# Output of a DFT surrogate for possibly hypothetical materials

ML-HSE gives monoclinic C18H15N3O (P21) a predicted E_g^dir (with SOC) of 3.78 eV.